Calculated results with some random noise added

[approximate HSE] monoclinic hafnium dioxide [#14], Ti_Hf-Sc_Hf associate (remark: the host may rearrange around Sc_Hf–Ti_Hf(+1)): Eb for (Sc_Hf-Ti_Hf) (q = +1) from Sc_Hf (q = 0) + Ti_Hf (q = +1) (isolated defects minus complex) = -0.06 eV
[approximate HSE] tetragonal stannous oxide, V_O-Na_Sn associate: Eb for EF at the VBM (isolated defects minus complex) = 0.86 eV